Surrogate-model predictions

compound & symmetry & system & method & remark & result \\
\hline
zinc-blende ZnSe & F-43m & Se at an interstitial site adjacent to Mn occupying one Zn site & ML-estimated HSE06 & shallow levels aren't counted & thermodynamic charge transition level (+1/0) from the valence band 0.61 eV \\
wurtzite ZnO & P63mc & vacant Zn site beside a P atom occupying a Zn site & surrogate HSE06 & shallow levels aren't counted & transition level above valence band (+2/+1) 0.2 eV \\
baddeleyite-type HfO2 & - & nearest-neighbor pair of a missing Hf atom and a La_Hf substitution & ML-HSE06 & shallow levels aren't counted & -1/-3 level relative to the VBM 2.14 eV \\
α-Al2O3 & - & single Li atom replacing Al and one W atom in place of a host Al atom on neighbouring sites & ML-estimated HSE06 & shallow levels aren't counted & +1/0 ionization level above the VBM 3.41 eV \\
β-Si3N4 & - & Cd_Si-P_Si complex & surrogate HSE06 & shallow levels aren't counted & +1/0 level relative to the VBM 0.29 eV \\
zinc-blende InP & F-43m & single Se atom replacing P and the Cl_P substitutional defect side by side & estimated HSE06 & shallow levels aren't counted & location of ε(+3/+1) above the valence band edge 0.8 eV \\
monoclinic ZrO2 & P21/c & C on the O sublattice and the Sb-on-Zr substitution on neighbouring sites & ML-predicted HSE06 & shallow levels aren't counted & energy of the -1/-3 transition above the valence band top 4.52 eV \\
rutile GeO2 & P42/mnm & Mn_Ge-Zn_Ge pair & ML-predicted HSE06 & shallow levels aren't counted & energy of the +2/+1 transition above the valence band top 0.03 eV \\